The numbers that follow are not calculations or measurements: all are machine-learned estimates of what the specified method would give. Some random noise has been added.

Estimated relaxed separation energy per unit area for polar orthorhombic hafnia-type ZrO2(210) coated with Sn(100), with 7.8 B atoms per square nanometre at the boundary (remark: this method failed a lab check: a work of adhesion's change between two substrates) (surrogate r2SCAN+rVV10): 0.5 J/m².
The surrogate HSE06 data give the interstitial detachment energy (cost of moving the added interstitial far from the cluster, all species neutral) for a cluster of three Ga substituted next to a vacancy in silicon after capturing Na at an interstitial site as 2.2 eV.
The surrogate HSE06 data give the binding energy (drop in energy from two distant neutral defects to one neutral pair) for bixbyite In2O3 containing a single Be atom replacing In and one N atom in an interstitial position as nearest neighbours as about 2.7 eV.
The surrogate HSE06 number for the defect-defect binding energy of the nearest-neighbour pair of the Cu_i defect and the Nb_i defect in germanium (remark: all defects neutral) is 0.8 eV.
Surrogate HSE06 predicts the neutral-pair binding energy (positive when the pair is more stable than its separate neutral parts) for an interstitial C atom with an interstitial N atom as its nearest neighbour in cuprite Cu2O to be 3.0 eV.
Within surrogate HSE06, the interstitial trapping energy for one Zr atom in an interstitial position trapped by a vacancy with four Bi on neighbouring lattice sites in Ge (Fd-3m) (remark: all defects neutral) comes to about 0.8 eV.
The surrogate HSE06 prediction for the pairwise binding energy of interstitial Mn with Cl occupying one F site as its nearest neighbour in fluorite CaF2 (remark: all defects neutral) is about -0.08 eV.
Modelling an interstitial Nb atom adjacent to Si at a site normally held by N in AlN (remark: all defects neutral) with surrogate HSE06, one finds that the pair binding energy is 5.64 eV.
When an extra Pd atom between lattice sites attached to a monovacancy with one Si substituted in its first shell in Ge (remark: all defects neutral) is treated with surrogate HSE06, the interstitial-to-cluster binding energy is about 3.5 eV.
For the defect-pair binding energy (all species neutral, positive for attraction) for the 1NN complex of the Fe_i defect with one Fe atom in place of a host Ge atom in germanium, the surrogate HSE06 value is about 1.42 eV.
The surrogate HSE06 data give the pairing energy (isolated neutral defects minus neutral pair, positive if bound) for the nearest-neighbour configuration of Ti occupying one Zr site and interstitial B in monoclinic ZrO2 as 1.61 eV.
System: germanium with the Nb interstitial sitting right next to Te on a host lattice site; functional: surrogate HSE06; defect binding energy (pair and separate parts all uncharged, positive means bound): about 0.6 eV.
This section concerns the Ta_i defect immediately neighbouring Cu on the Hf sublattice in HfO2 (Pca21), whose pair binding strength (energy by which the neutral pair lies below its separate neutral constituents) in surrogate HSE06 is 8.3 eV.
